Surrogate-model predictions

crystal, system, functional, remark, result
monoclinic zirconium(IV) oxide, calcium substitutional on zirconium next to vanadium in an interstitial position, ML-predicted HSE06, -, pairing energy for neutral defects (positive = bound) 6.03 eV
monoclinic HfO2, nearest-neighbor pair of phosphorus on the hafnium site and a B_Hf substitution, ML-estimated HSE06, shallow levels aren't counted, transition level above valence band (+1/0) 0.89 eV